According to an ML model of the study of adsorption in HSE06 (starting from r2SCAN's structures), the (0 1 0) triclinic Ti28V8Ga4C5N35 surface in P1, no. 1 has an adsorption energy of H by HSE06 of -0.37 eV.
At the ML-RPBE level, the (1 1 0) tetragonal TeAg5Be2 surface in P4/mmm, no. 123 shows an adsorption energy of N by RPBE of 0.33 eV.
At the ML-RPBE level, the (1 0 1) tetragonal Sc4MoN4 surface in P4/nmm, no. 129 shows an adsorption energy of H by RPBE of -0.86 eV.
At the ML-RPBE level, the (0001) hexagonal Mg3PdIn3 surface in P63/mmc, no. 194 shows an adsorption energy of H by RPBE of 0.14 eV.
According to an ML model of the study of adsorption in HSE06+D4 (starting from r2SCAN's structures), the (2 0 -1) monoclinic RhPdAl4 surface in C2/m, no. 12 has an adsorption energy of CO by HSE06+D4 of -1.01 eV.
According to ML-RPBE, the (101) surface of LaAu3Sb2 in P-1 has an adsorption energy of OH by RPBE of -0.61 eV.
At the ML model of the study of adsorption in HSE06 (starting from r2SCAN's structures) level, the (10-10) hexagonal EuNi5 surface in P6/mmm, no. 191 shows an adsorption energy of H by HSE06 of -0.92 eV.
According to an ML model of the study of adsorption in HSE06 (starting from r2SCAN's structures), the (0001) hexagonal Te2CO surface in P63/mmc, no. 194 has an adsorption energy of H by HSE06 of 0.13 eV.
At the ML-RPBE level, the (100) surface of HfZrC2 in I41/amd shows an adsorption energy of H by RPBE of -0.46 eV.
According to an ML model of the study of adsorption in HSE06+D4 (starting from r2SCAN's structures), the (1 1 4) tetragonal Lu3CrPt12 surface in P4/mmm, no. 123 has an adsorption energy of F by HSE06+D4 of -1.11 eV.
According to ML-r2SCAN meta-GGA, the (1 0 0) cubic AlTi3Ag4 surface in Pm-3m, no. 221 has an adsorption energy of H by r2SCAN of -0.65 eV.
At the ML model of the study of adsorption in HSE06+D4 (starting from r2SCAN's structures) level, the (0001) trigonal Al2Ga4O9 surface in P-3c1, no. 165 shows an adsorption energy of O by HSE06+D4 of 3.11 eV.